# Surrogate-model predictions

Calculations on Sr2CaMoO6 (R-3) with ML-DFT-r2SCAN yield a m<sub>h</sub> of 3.6 m_0.

Calculations on AgCl<sub>5</sub>LaRb (No. 15) with ML-r2SCAN+rVV10 yield a m<sub>h</sub> of 6.9 m_0.

Calculations on C<sub>12</sub>H<sub>12</sub>N<sub>10</sub>MnO<sub>4</sub>S<sub>2</sub> (No. 2) with ML-r2SCAN+rVV10 yield a m<sub>h</sub> of 17.0 m_0.

With ML-r2SCAN+U, we obtain for BaBr<sub>6</sub>TlU (No. 163) a m<sub>h</sub> of 28.3 m_0.